Machine-learning estimates, not calculations

monoclinic HfO2 in P21/c, Al at a Hf site next to As replacing a Hf atom by surrogate HSE06 (remark: shallow levels aren't counted) => +2/+1 thermodynamic level below the CBM 5.3 eV